Surrogate-model predictions

ML-estimated r2SCAN+rVV10 gives P63/mmc Tc(0001) on P63/mmc NiSb(10-11) an ideal work of separation of 3.1 J/m^2.
ML-estimated r2SCAN+rVV10 gives Co(111) (Fm-3m) on top of NaI(100) (Fm-3m) (remark: this method failed a lab check: work of separation) an ideal work of separation of 0.6 J/m^2.
ML-estimated r2SCAN+rVV10 gives Pnnm FeSe2(001) on R-3m AgScO2(0001) an ideal work of separation of 1.2 J/m^2.
ML-estimated r2SCAN+rVV10 gives Mg(10-10) (P6_3/mmc) on top of SrSe(100) (Fm-3m) (remark: this method failed a lab check: work of separation) an ideal work of separation of 0.5 J/m^2.
ML-estimated r2SCAN+rVV10 predicts that Im-3m Mo(110) on P63/mcm Hf5Ge3(10-10) has an ideal work of separation of 4.9 J/m^2.
ML-estimated r2SCAN+rVV10 predicts that Pm-3m NiAl(111) on F-43m BAs(111)B (remark: this method failed a lab check: work of separation) has an ideal work of separation of 3.2 J/m^2.
ML-estimated r2SCAN+rVV10 predicts that Ni2Si(001) (Pnma) on top of MgCu2(100) (Fd-3m) has an ideal work of separation of 3.3 J/m^2.
ML-estimated r2SCAN+rVV10 gives Cmcm CaTi2O4(010) on P63/mmc Tl(0001) an ideal work of separation of 1.2 J/m^2.
ML-estimated r2SCAN+rVV10 gives Cu2SnTe3(010) (Imm2) on top of Ga2Se3(010) (Cc) (remark: this method failed a lab check: work of separation) an ideal work of separation of 0.4 J/m^2.
ML-estimated r2SCAN+rVV10 gives CuI(110) (F-43m) on top of CsO(011) (Immm) an ideal work of separation of 0.3 J/m^2.
ML-estimated r2SCAN+rVV10 predicts that TaSb2(20-1) (C2/m) on top of Sr3V2O8(01-12) (R-3m) (remark: this method failed a lab check: work of separation) has an ideal work of separation of 0.6 J/m^2.
ML-estimated r2SCAN+rVV10 gives Pnma Cr3C2(001) on P-3m1 CaZn2As2(0001) (remark: this method failed a lab check: work of separation) an ideal work of separation of 2.2 J/m^2.
ML-estimated r2SCAN+rVV10 predicts that Rb2O(110) (Fm-3m) on top of LaInO3(100) (Pnma) has an ideal work of separation of 1.2 J/m^2.
ML-estimated r2SCAN+rVV10 predicts that CoSi2(110) (Fm-3m) on top of Sr3BiN(110) (Pm-3m) (remark: this method failed a lab check: work of separation) has an ideal work of separation of 1.4 J/m^2.
ML-estimated r2SCAN+rVV10 predicts that Ni(100) (Fm-3m) on top of RbHoSe2(10-14) (R-3m) (remark: this method failed a lab check: work of separation) has an ideal work of separation of 1.5 J/m^2.
ML-estimated r2SCAN+rVV10 predicts that LaSn3(110) (Pm-3m) on top of Ir(111) (Fm-3m) has an ideal work of separation of 3 J/m^2.